| crystal | space group | case | functional | remark | result |
|---|---|---|---|---|---|
| Sc2MnGa2TeS6 | P1 | (112) surface | ML-r2SCAN+rVV10 | - | ionization potential 5.84 eV |
| Ge/ZnSe0.75Te0.25 on GaAs(110) | - | - | ML-HSE06+SOC | this method failed a lab check | hole barrier from the first layer into the second 1.10 eV |
| Sr$_4$Mg$_3$Al$_4$Ru$_2$O$_{18}$ | P$\bar{1}$, #2 | - | ML-DFT (r2SCAN) | - | mean electron effective mass 11.2 electron masses |
| ZnSiN2 | Pna21 | Fe on Zn's site | ML-r2SCAN with HSE06 band edges | further charges may be stable | transition level above valence band (+1/0) 2.09 eV |
| Nb/InGaAs$_2$ (110) interface | - | - | ML-DFT (r2SCAN) | - | interface energy 0.09 J/m² |
| ordered In$_{0.75}$Al$_{0.25}$P | P$\bar{4}$3m, #215 | interstitial Cu atom | an ML model of the study of a defect (r2SCAN, against HSE06's band edges) | further charges may be stable | defect's formation energy in mid-gap, under the growth that favours it 1.27 eV |
| Pn-3m SiC2N4(111) on Fm-3m PbSe(100) | - | - | ML-r2SCAN+rVV10 | this method failed a lab check | work of separation 0.73 J/m² |
| Y$_8$Po$_7$PtO$_{28}$ | R3m, #160 | - | ML-hybrid DFT (HSE06) | - | estimated band gap 3.24 eV |
| MgTh(BO$_3$)$_2$ | Pmc2$_1$, #26 | - | ML-hybrid DFT (HSE06) | without LO-TO splitting | highest zone-center phonon frequency 1319 cm⁻¹ |
| Cu$_5$V$_{12}$O$_{30}$ | C2/m, #12 | - | ML-r2SCAN, quasi-harmonic to first order | - | mean linear thermal expansion at 300 K by r2SCAN 7.6 10⁻⁶/K |
| BaZn$_3$Sn$_3$ | R$\bar{3}$m, #166 | - | ML-DFT (r2SCAN) | - | plasma frequency 3.49 eV |
| In6TeO12 | R-3 | Mn on In's site | ML-r2SCAN with HSE06 band edges | further charges may be stable | transition level above valence band (0/-1) 2.90 eV |
| (001)-oriented Zn$_3$AlPS$_3$ surface | P4$_2$/mcm, #132 | - | an ML model of the study of adsorption in HSE06 (starting from r2SCAN's structures) | - | adsorption energy of H by HSE06 1.20 eV |
| LiNi$_3$ScO$_5$ | Cm, #8 | - | ML-r2SCAN+U | - | formation energy -2.03 eV per atom |
| Pd7InSe2 | I4/mmm | - | ML-DFT (r2SCAN) | - | formation energy -0.32 eV per atom |
| CaAg (001) (Cmcm)/CuGaO$_2$ (01$\bar{1}$2) (R$\bar{3}$m) | - | - | ML-r2SCAN+rVV10 | this method failed a lab check | work of separation 1.32 J/m² |
| iridium (Ir) | Fm$\bar{3}$m, #225 | (111) slab | ML-DFT (r2SCAN) | - | adsorption energy of NH3 by r2SCAN -1.17 eV |
| Bi$_6$PdPt | R3m, #160 | - | ML-DFT (r2SCAN) | - | resistivity at 300 K 46.3 μΩ cm |
| bcc tantalum | - | dilute-limit Te incorporation | ML-DFT (r2SCAN) | - | heat of solution from its element 0.18 eV |
| NaCl (100) (Fm$\bar{3}$m)/GeSb$_2$Te$_4$ (0001) (R$\bar{3}$m) interface | - | - | ML-r2SCAN+rVV10 with HSE06 band edges | - | valence offset (film less substrate) -2.95 eV |
| Ca$_3$Sn$_3$BiSe$_4$S$_3$ | C2, #5 | - | ML-r2SCAN+rVV10 | - | shear modulus 25.2 GPa |
| trinickel silicide (Ni$_3$Si) | Cmcm, #63 | - | ML-DFT (r2SCAN) | - | plasma frequency 4.59 eV |
| Y2Ni2Cu | P4/mmm | - | ML-DFT (r2SCAN) | - | estimated band gap 0.00 eV |
| monolayer ZrS3 on ZrSiSe | - | - | ML-r2SCAN+rVV10 | - | unrelaxed work of separation 0.30 J/m² |